Machine-learning estimates for possibly hypothetical materials (not first-principles results):

According to ML-r²SCAN, K₂Ba₂O₃ (space group R3̄m) has a hole mass of 3.1 m_e.
According to ML-r²SCAN+rVV10, Rb₄Cu₂BiP (space group Amm2) has a hole mass of 2.3 m_e.
At the ML-r²SCAN+rVV10 level, Ba₂MnS₂F₂ (space group P4/mmm) shows a hole mass of 2.6 m_e.
At the ML-r²SCAN level, Sr₃CaSc₂Ta₂O₁₂ (space group C2/m) shows a hole mass of 2.8 m_e.
At the ML-r²SCAN+rVV10 level, CuC3N2H4I3 (space group P-1) shows a hole mass of 4 m_e.
According to ML-r²SCAN+rVV10, CrS₆F₂ (space group C2/m) has a hole mass of 2.8 m_e.
According to ML-r²SCAN, Ba2ScZnBO6 (space group R-3m) has a hole mass of 1.8 m_e.
According to ML-r²SCAN+U, CuNi₂TeO₆ (space group P1) has a hole mass of 6 m_e.